## Ia-3d Y3Al5O12(110) on F-43m AlAs(100)
ML-r²SCAN+rVV10 with HSE06 band edges results
valence band offset Ev(Y3Al5O12) − Ev(AlAs): -3.56 eV